Machine-learning estimates, not calculations

{"formula": "PbTi₃O₇(001) with a HfTe₂(0001) overlayer", "xc": "surrogate r2SCAN+rVV10", "remark": "this method failed a lab check: work of separation", "work of separation [J/m²]": 0.46}
{"formula": "CdZnTe₂(100) [zincblende (110)] with a P(010) overlayer", "xc": "surrogate r2SCAN+rVV10", "work of separation [J/m²]": 0.26}
{"formula": "InAs(100) with a Ti₂C(100) overlayer", "xc": "surrogate r2SCAN+rVV10", "remark": "this method failed a lab check: work of separation", "work of separation [J/m²]": 2.78}
{"formula": "Y₂C₃(100) with a ScAl₃(100) overlayer", "xc": "surrogate r2SCAN+rVV10", "work of separation [J/m²]": 2.19}